A fitted model's guesses for real and hypothetical materials

Nd<sub>2</sub>Ti<sub>2</sub>O<sub>7</sub> (neodymium dititanate) (space group P6<sub>4</sub>22) | ML-DFT-r2SCAN | shear modulus: 82 GPa
La<sub>4</sub>Rh<sub>3</sub> on SiGe (110) | ML-r2SCAN with HSE06 band edges (remark: this method failed a lab check) | electron barrier: 0.64 eV
bilayer Al<sub>2</sub>Te<sub>3</sub> | ML-r2SCAN+rVV10 (remark: this method failed a lab check) | work of separation: 0.221 J/m²
Si (100) covered by Bi<sub>2</sub>Ti<sub>4</sub>O<sub>11</sub> (100) | ML-r2SCAN+rVV10 with HSE06 band edges | valence offset (film less substrate): -2.43 eV
MgCd2Se3 (space group Cc), (13-3) surface | ML-DFT-r2SCAN | surface energy: 0.44 J/m2
amorphous zirconium-cobalt-titanium (51 at.% Zr, 32 at.% Co and 17 at.% Ti) | ML-DFT-r2SCAN (remark: a learned potential made the glass; the modulus is about 15% above a fully relaxed glass's) | Young's modulus: 80 GPa
melt-quenched amorphous (Hf<sub>0.71</sub>Ti<sub>0.23</sub>Si<sub>0.06</sub>)O<sub>2</sub> | ML-r2SCAN+rVV10 (remark: a learned potential made the glass) | formation energy: -3.59 eV/atom
OsAs<sub>2</sub> (010) covered by hexagonal CdS (11-20) | ML-r2SCAN+rVV10 with HSE06 band edges | valence offset (film less substrate): -0.81 eV
rock-salt aluminium nitride, O on the N site | ML-r2SCAN with HSE06 band edges (remark: further charges may be stable) | transition level above valence band (+1/0): 5.63 eV
Mg<sub>4</sub>BeGe<sub>10</sub>O<sub>25</sub> (space group Cmme) | ML-DFT-r2SCAN | electronic permittivity by r2SCAN: 3.45
Cs6Hf3IBr15Cl2 (space group Imm2) | ML-r2SCAN+rVV10 | estimated band gap: 3.21 eV
InSb (100)/NiSi (001) interface | ML-r2SCAN+rVV10 (remark: this method failed a lab check) | work of separation: 1.64 J/m²
Th2AcH4 (space group I4/mcm) | ML-DFT-r2SCAN | plasma frequency: 3.39 eV
K2MnH5 (space group P4/mmm) | ML-DFT-r2SCAN | hole mass: 1.10 m_e
Zr<sub>2</sub>NbAlB<sub>8</sub> (space group P6/mmm) | ML-r2SCAN, quasi-harmonic to first order | mean linear thermal expansion at 300 K by r2SCAN: 6.5 10⁻⁶/K
MgNi5 (space group P6/mmm), (10-10) surface | ML-DFT-r2SCAN | adsorption energy of O by r2SCAN: -1.18 eV
(10-10)-oriented Fe<sub>6</sub>SiAs<sub>2</sub> surface (space group P-62m) | an ML model of the study of adsorption in HSE06+D4 (starting from r2SCAN+rVV10's structures) | adsorption energy of CO by HSE06+D4: -1.78 eV
Ag<sub>2</sub>BaSnS<sub>4</sub> (010) covered by orthorhombic BaTiO<sub>3</sub> (100) | ML-r2SCAN+rVV10 with HSE06 band edges | valence offset (film less substrate): -2.45 eV
Cs2CaCdP2 (space group P-4m2) | ML-r2SCAN+rVV10 | energy of formation: -0.78 eV/atom
Mg<sub>2</sub>Sc<sub>3</sub>Sn<sub>10</sub> (space group I4/mcm), Sc_Sn–Sn_Sc double antisite, charge: 0 | ML-DFT-r2SCAN | energy to exchange two nearby atoms: 1.12 eV
MoP (10-11)/cubic GeTe (100) Schottky contact | ML-r2SCAN+rVV10 with HSE06 band edges (remark: this method failed a lab check) | electron barrier: 0.31 eV
Cs<sub>2</sub>AgBi (space group Cmcm), Bi vacancy | ML-r2SCAN with HSE06 band edges (remark: further charges may be stable) | transition level above valence band (0/-1): 1.50 eV
Na (space group Fm-3m), (111) surface | ML-r2SCAN+D4 | work function: 2.77 eV
C2/m ZnV2O6(10-1) on P-1 Nb2Se9(001) | ML-r2SCAN+rVV10 with HSE06 band edges | valence offset (film less substrate): -2.30 eV
Ti<sub>4</sub>GeC<sub>3</sub> (space group P6<sub>3</sub>/mmc) | ML-DFT-r2SCAN | bulk modulus: 204 GPa
La<sub>2</sub>Ga<sub>3</sub> (space group Cmcm) | ML-DFT-r2SCAN | plasma frequency: 2.42 eV
BaTa<sub>6</sub>Ti<sub>4</sub>Fe<sub>16</sub>Ir<sub>2</sub> (space group Pm) | ML-DFT-r2SCAN | estimated band gap: 0.00 eV
ZnMo<sub>2</sub>PdF<sub>10</sub> (space group Pna2<sub>1</sub>) | ML-r2SCAN+U (remark: without LO-TO splitting) | top optical phonon: 628 cm-1
NiAl(110) on TaN(001) (rock salt structure) | ML-r2SCAN+rVV10 (remark: this method failed a lab check) | work of separation: 2.54 J/m²
NdPd₃S₄ (1 0 0) (space group Pm3̄n) | ML-DFT-r2SCAN | surface energy: 0.96 J/m2
Mo<sub>3</sub>AuGe<sub>5</sub> (space group I4mm) | ML-DFT-r2SCAN | energy of formation: -0.01 eV/atom
Rb<sub>2</sub>OsO<sub>2</sub>Cl<sub>4</sub> (space group I4/mmm) | ML-r2SCAN+rVV10 | hole mass: 2.84 m_e